Estimated by a model fitted to DFT

1. TiN(001) on HfGeO4(112) (scheelite structure): estimated r2SCAN+rVV10 (remark: this method failed a lab check: a work of adhesion's change between two substrates) work of separation 2.3 J/m²
2. NaHF2(11-20) on a tetragonal GeO2(100) substrate: estimated r2SCAN+rVV10 work of separation 0.86 J/m²
3. ScGe(010) on a Ru(0001) substrate: estimated r2SCAN+rVV10 work of separation 3.29 J/m²
4. Re(10-10) on a LaCuO2(11-20) substrate: estimated r2SCAN+rVV10 (remark: this method failed a lab check: work of separation) work of separation 1.54 J/m²